According to ML-r2SCAN with HSE06 band edges, Si on Al's site in AlSbO4 (Cmm2) (in the growth that favours it most) (remark: further charges may be stable) has a formation energy with the Fermi level at midgap of 0.48 eV.

According to ML-r2SCAN with HSE06 band edges, Al on Zr's site in Hf3ZrO8 (P-1) (in the growth that favours it most) (remark: further charges may be stable) has a formation energy with the Fermi level at midgap of 1.10 eV.

At the ML model of the study of a defect (r2SCAN+rVV10, against HSE06's band edges, with one trapped carrier's self-interaction removed) level, substitutional vanadium on the Bi site in tetragonal Bi₃IO₄ (#123) (remark: further charges may be stable) shows a defect formation energy E_f (EF at midgap, most favorable chemical potentials) of 1.75 eV.

According to ML-r2SCAN+rVV10 with HSE06 band edges, V_Se in monoclinic ordered CdSe₀.₇₅S₀.₂₅ (#5) (in the growth that favours it most) (remark: further charges may be stable) has a formation energy with the Fermi level at midgap of 1.19 eV.

According to an ML model of the study of a defect (r2SCAN, against HSE06's band edges), Hᵢ in monoclinic Cu₂Se₃Si (#9) (remark: further charges may be stable) has a defect formation energy E_f (EF at midgap, most favorable chemical potentials) of 1.41 eV.

At the ML model of the study of a defect (r2SCAN, against HSE06's band edges) level, Hᵢ in rocksalt-derived Mg₂N₃Nb (#12) (remark: further charges may be stable) shows a defect formation energy E_f (EF at midgap, most favorable chemical potentials) of 0.79 eV.

At the ML model of the study of a defect (r2SCAN, against HSE06's band edges, with one trapped carrier's self-interaction removed) level, Al_Mg in orthorhombic ordered Mg₀.₅Zn₀.₅O (#26) (remark: further charges may be stable) shows a defect formation energy E_f (EF at midgap, most favorable chemical potentials) of -1.13 eV.

At the ML-r2SCAN+rVV10 with HSE06 band edges level, Seᵢ in monoclinic Cd₂Ga₃LiS₃Se₄ (#7) (in the growth that favours it most) (remark: further charges may be stable) shows a formation energy with the Fermi level at midgap of 1.59 eV.